1. Mo4Ni2N (molybdenum nickel nitride) (space group #227), nitrogen vacancy hopping, path: the easiest: ML-r2SCAN on a learned potential's paths migration barrier E_m 2.90 eV
2. Cs3Sb2S2 (space group #166), (0001) facet: ML-RPBE RPBE adsorption energy of H 0.32 eV
3. LaGa26As27 (lanthanum gallium arsenide) (space group #71), at 300 kelvin: ML-r2SCAN+rVV10 lattice thermal conductivity κ_pure of isotopically pure material 9.6 W m-1 K-1
4. C10H10O4 (space group #14): ML-HSE06 predicted energy band gap 4.09 eV
5. MgGaBO4 (space group #82), (110) facet: ML-r2SCAN valence band maximum below the vacuum level 7.12 eV
6. Hf-Pt-Ti compound HfPtTi (space group #62), (112) facet: ML-PBEsol E_vac − E_F 4.15 eV
7. AgBiOTe (space group #129), (112) facet, from the bulk band edges: ML-HSE06 valence band maximum below the vacuum level 4.65 eV
8. Ca3TaO6 (calcium tantalum oxide) (space group #14): ML-r2SCAN+rVV10 bulk modulus B_0 126 GPa
9. FeSiGe2Te2Ir6 (space group #63), (001) facet: an ML model of the study of adsorption in HSE06+D4 (starting from r2SCAN's structures) energy of adsorption of COOH from the D4-corrected HSE06 hybrid functional -1.02 eV
10. Cd24NiBe7O32 (cadmium nickel beryllium oxide) (space group #8): ML-HSE06 ΔE_f -1.36 eV atom⁻¹
11. Lu2O2 (space group Cmce), (101) surface: ML-r2SCAN surface energy per unit area 1.08 J m⁻²
12. monolayer SnO on Td-WTe2: ML-r2SCAN+rVV10 with HSE06 band edges (remark: this method failed a lab check) barrier height Φ_Bn 2.48 eV
13. RbSmS2 (10-14)/InP (110) interface: ML-r2SCAN+rVV10 with HSE06 band edges (remark: 4f levels left out) hole barrier from RbSmS2 into InP -0.95 eV
14. Mg-Pd-Sn compound MgPd6Sn (space group #123): ML-PBEsol modulus of rigidity (G) 45.4 GPa
15. ErCrGa2Ni4Pd2 (space group R3), (21-31) surface: ML-r2SCAN+rVV10 E_vac − E_F 4.20 eV
16. Ba-Sc-Nb-Al compound BaSc2NbAl2 (space group #123): ML-PBEsol predicted energy band gap 0.00 eV
17. LaAlO3 (lanthanum aluminum oxide) (space group #62): ML-r2SCAN ion-clamped dielectric constant (r²SCAN) 4.33
18. P42/mnm TaO2(100) on P-6m2 GaSe(0001): ML-r2SCAN+rVV10 with HSE06 band edges (remark: this method failed a lab check) barrier height Φ_Bn 0.88 eV
19. ScPdSb (110) covered by ScPt3 (110): ML-r2SCAN+rVV10 with HSE06 band edges (remark: this method failed a lab check) barrier height Φ_Bn 0.52 eV
20. Mn5O8 (manganese oxide) (space group #2): ML-r2SCAN+rVV10 and HSE06 ε_s 14.1
21. Ge/Si0.96875Ge0.03125 heterojunction grown on GaAs(001): ML-HSE06 + spin-orbit coupling (remark: this method failed a lab check) hole barrier from Ge into Si0.96875Ge0.03125 0.59 eV
22. CaSn(CO3)2 (space group P21/c): ML-r2SCAN m_h* 3.8 m_e
23. Sr2Si2B2O9 (space group #1), native oxygen interstitial (O_i), growth conditions most conducive to defect formation: ML-r2SCAN with HSE06 band edges (remark: further charges may be stable) formation energy with the Fermi level at midgap 1.80 eV
24. TiAl(101) on Al-ended Ti2AlN(0001) (211 MAX structure): ML-r2SCAN+rVV10 (remark: this method failed a lab check) reversible work per unit area to separate the interface into two free surfaces 3.11 J m⁻²